Surrogate-model predictions

ML-predicted HSE06 run on bixbyite In2O3, complex of Cl replacing an O atom and substitutional Zr on the In sublattice finished: binding energy (attraction positive) for Cl_O(+1) + Zr_In(+1) → Cl_O–Zr_In(+2) = -0.59 eV
ML-predicted HSE06 run on 4H-SiC, nearest-neighbor pair of a Ge atom occupying a Si site and Ge at a C site (remark: shallow levels aren't counted) finished: location of ε(+1/0) above the valence band edge = 0.37 eV
estimated HSE06 run on monoclinic HfO2, nearest-neighbor pair of molybdenum substituting for hafnium and aluminum replacing a hafnium atom finished: reaction energy gain for Al_Hf(0) + Mo_Hf(+2) → Al_Hf–Mo_Hf(+2) = 0.31 eV
surrogate r2SCAN run on wurtzite GaN, diffusing Mo interstitials [+4] finished: kinetic barrier to long-range diffusion = 1.72 eV
ML-predicted HSE06 run on InGaZnO4 [P2/m], rhenium on the gallium site paired with silicon replacing an indium atom, an ordered alloy (remark: shallow levels aren't counted) finished: transition level below conduction band (+3/+2) = 0.87 eV
ML-HSE06 run on α-Al2O3 [R-3c], nearest-neighbour pair of the Fe-on-Al substitution and substitutional Re on the Al site (remark: shallow levels aren't counted) finished: (+2/+1) level measured from the valence band maximum = 2.67 eV
ML-estimated HSE06 run on α-quartz SiO2, iron replacing a silicon atom paired with lithium substituting for silicon (remark: shallow levels aren't counted) finished: transition level above valence band (-1/-2) = 3.55 eV
ML-estimated HSE06 run on bulk 2H-WSe2, substitutional Si on the W site paired with the Be_W substitutional defect at nearest-neighbour distance finished: complex binding energy, Be_W(-1) + Si_W(-1) → Be_W–Si_W(-2) = 0.37 eV
estimated r2SCAN run on GeO2, interstitial Ag atom in the +2 charge state, α-quartz finished: long-range migration barrier = 0.28 eV
estimated HSE06 run on rock-salt MgO, B on the Mg sublattice paired with the Se_O substitutional defect at nearest-neighbour distance (remark: shallow levels aren't counted) finished: E(0/-1) − E_VBM = 5.95 eV
estimated HSE06 run on cubic Y2O3 [Ia-3], C_i defect paired with an extra H atom between lattice sites at nearest-neighbour distance finished: neutral binding energy = 2.8 eV
ML-predicted r2SCAN run on Ru, Ru-site Na with an adjacent Ru vacancy, hcp finished: migration barrier = 2.39 eV
estimated HSE06 run on silicon, nearest-neighbor pair of N in place of one Si atom and Ag on the Si site (remark: shallow levels aren't counted) finished: position of the 0/-1 level above the VBM = 0.68 eV
ML-predicted r2SCAN run on rutile TiO2, interstitial Mn in the +3 charge state finished: hopping barrier for long-range diffusion = 1.17 eV
surrogate HSE06 run on cubic BN, extra Fe atom between lattice sites paired with a single As atom replacing B at nearest-neighbour distance (remark: shallow levels aren't counted) finished: thermodynamic +3/+2 level above the valence band = 2.13 eV
estimated HSE06 run on zinc-blende GaP, V_P defect with Ge on the Ga sublattice as its nearest neighbour finished: fixed-charge binding energy (q = 0) = 0.87 eV
ML-HSE06 run on tetragonal ZrO2, Mg atom at an interstitial site [+2] finished: long-range migration barrier = 2.07 eV
ML-predicted HSE06 run on wurtzite AlN, Hf on Al's site next to Ta on Al's site finished: association energy for Hf_Al(0) + Ta_Al(0) → Hf_Al–Ta_Al(0) = 1.28 eV
estimated HSE06 run on rutile SnO2, interstitial C next to interstitial Cl (remark: shallow levels aren't counted) finished: transition level above valence band (+3/+1) = 1.95 eV
ML-estimated HSE run on zinc blende ZnS [F4̄3m], pair made of a F interstitial and a vanadium interstitial finished: binding energy ((Fᵢ-vanadiumᵢ)[+] from Fᵢ[-] + vanadiumᵢ[2+], positive means attraction) = 1.21 eV
estimated HSE06 run on germanium, Sn atom occupying a Ge site next to an extra, interstitial F atom finished: defect-pair binding energy for Sn_Ge(0) + F_i(-1) → Sn_Ge–F_i(-1) = -0.01 eV
ML-HSE06 run on bulk 2H-MoS2, Ga occupying one Mo site paired with Cl on the S sublattice at nearest-neighbour distance finished: binding energy (positive if they attract) (Cl_S(+1) + Ga_Mo(-2) → Cl_S–Ga_Mo(-1)) = 1.53 eV
ML-estimated r2SCAN run on SiGe, ordered as zinc blende (the real alloy is random), Cr_int [+3] finished: energy barrier for diffusion (excluding formation) = 1.26 eV
ML-HSE06 run on β-Ga2O3 [C2/m], In on Ga's site next to Zn on Ga's site (remark: shallow levels aren't counted) finished: energy of the 0/-1 transition above the valence band top = 0.98 eV
estimated HSE06 run on alpha-SnO [P4/nmm], Y_Sn-N_i pair (remark: shallow levels aren't counted) finished: position of the +2/0 level above the VBM = 0.01 eV
surrogate HSE06 run on cubic GaAs, Ag on Ga's site next to In on Ga's site finished: binding energy (positive if they attract) (Fermi level at the conduction band's bottom) = -0.03 eV
ML-estimated HSE06 run on zinc-blende CdTe [F-43m], complex of substitutional B on the Cd sublattice and Zr substituting for Cd (remark: shallow levels aren't counted) finished: +3/+1 level below the conduction band minimum = 0.36 eV
ML-estimated HSE06 run on zinc-blende InP [F-43m], F atom occupying a P site next to Sr at an In site (remark: shallow levels aren't counted) finished: E(+1/0) − E_VBM = 1.2 eV
ML-estimated HSE06 run on hexagonal La2O3 [P-3m1], nearest-neighbour pair of Al on the La sublattice and Cl substituting for O (remark: shallow levels aren't counted) finished: transition level for 0/-1 relative to the VBM = 5 eV
ML-estimated HSE06 run on CuAu-I ordered InGaAs2, 1NN complex of Te at a site normally held by As with interstitial H, an ordered alloy finished: binding energy for Te_As(+1) + H_i(+1) + 2 e⁻ → Te_As–H_i(0) = -0.19 eV
ML-estimated HSE06 run on Hf0.5Zr0.5O2 in hafnia's polar orthorhombic form, with Hf and Zr in alternate (001) planes, Ge on Hf's site next to Ge on Hf's site finished: pair binding energy (Ge_Hf(0) + Ge_Hf(0) → Ge_Hf–Ge_Hf(0)) = 0.37 eV